Approximate values from a learned model for known or invented materials (not calculations):

With ML-r2SCAN+rVV10, we obtain for intermetallic Ni8Zn (P-1) a bulk modulus of 213 GPa. Calculations on CoC4H2O4·3H2O (Cc) with ML-r2SCAN+rVV10 yield a bulk modulus of 32.2 GPa. Calculations on intermetallic Hf3Zr2Ni2 (Cmmm) with ML-r2SCAN meta-GGA yield a bulk modulus of 119 GPa. Calculations on Na6BaTi8O20 (R-3) with ML-r2SCAN+U+rVV10 yield a bulk modulus of 105 GPa. Calculations on GeSiSe3 (P-31m) with ML-r2SCAN+rVV10 yield a bulk modulus of 33.1 GPa. Calculations on intermetallic W15Mo16Mn (F-43m) with ML-r2SCAN meta-GGA yield a bulk modulus of 289 GPa. With ML-r2SCAN meta-GGA, we obtain for SrCdGa2Sn3Po (P6522) a bulk modulus of 41.7 GPa. With ML-r2SCAN meta-GGA, we obtain for Ba2GeN2 (P42/mbc) a bulk modulus of 53 GPa.